{"formula": "WMg2N3", "sg": "C2/c, no. 15", "case": "(20-1) facet", "xc": "ML-r²SCAN", "specific surface energy [J m⁻²]": 1.09}